According to ML-r2SCAN meta-GGA, hexagonal Au2Ta (P6/mmm) has a bulk modulus B of 210 GPa.

At the ML-r2SCAN meta-GGA level, tetragonal Au2Ni15Co6La12Ra2 (I-42d) shows a bulk modulus B of 62 GPa.

At the ML-r2SCAN meta-GGA level, cubic GaPtMg (F-43m) shows a bulk modulus B of 104 GPa.

According to ML-r²SCAN+rVV10, rhombohedral C21H30AuF6P (R3) has a bulk modulus B of 10 GPa.

At the ML-r2SCAN meta-GGA level, tetragonal Ni8FeTiSc4Mg5 (P4/mmm) shows a bulk modulus B of 98 GPa.

At the ML-r2SCAN meta-GGA level, triclinic Eu4AsP7C8O8 (P-1) shows a bulk modulus B of 62 GPa.

At the ML-DFT (PBEsol) level, orthorhombic Ga2Ni3Ge (P212121) shows a bulk modulus B of 161 GPa.

According to ML-r²SCAN+U, orthorhombic IrNiCaO4 (Imm2) has a bulk modulus B of 137 GPa.

At the ML-r²SCAN+rVV10 level, triclinic C7H9S4Zn2NO (P1) shows a bulk modulus B of 15 GPa.

According to ML-r2SCAN meta-GGA, CuNiPdO4 (Imma) has a bulk modulus B of 170 GPa.

At the ML-r2SCAN meta-GGA level, monoclinic GaBiO3 (P21/c) shows a bulk modulus B of 54 GPa.

At the ML-r²SCAN+rVV10 level, tetragonal PdY2SrO5 (P4/mbm) shows a bulk modulus B of 148 GPa.

At the ML-r2SCAN meta-GGA level, monoclinic AuGa2NbCa3O10 (Cc) shows a bulk modulus B of 142 GPa.

At the ML-r2SCAN meta-GGA level, rhombohedral Y3O7P (R3m) shows a bulk modulus B of 132 GPa.

At the ML-r²SCAN+U level, Bi2CrO5 (C2/c) shows a bulk modulus B of 79 GPa.

According to ML-r2SCAN meta-GGA, hexagonal BeBa2TeO6 (P63mc) has a bulk modulus B of 104 GPa.

At the ML-r2SCAN meta-GGA level, orthorhombic Sn3IrBa3 (Pmmn) shows a bulk modulus B of 35 GPa.

According to ML-r2SCAN meta-GGA, K2SiTe5 (I4/mcm) has a bulk modulus B of 17 GPa.

At the ML-r²SCAN+rVV10 level, MnPbO4 (I41md) shows a bulk modulus B of 193 GPa.

According to ML-r2SCAN meta-GGA, tetragonal ZnPd6Mo (P4/mmm) has a bulk modulus B of 194 GPa.

According to ML-r²SCAN+rVV10, rhombohedral potassium hexabromostannate (K2SnBr6) (R3) has a bulk modulus B of 14 GPa.

At the ML-r²SCAN+rVV10 level, Nb2TeSe3I4 (Cm) shows a bulk modulus B of 22 GPa.

According to ML-r²SCAN+rVV10, orthorhombic In4Li2K3Br9 (Immm) has a bulk modulus B of 19 GPa.

According to ML-r2SCAN meta-GGA, tetragonal AuRhTi (P4/mmm) has a bulk modulus B of 185 GPa.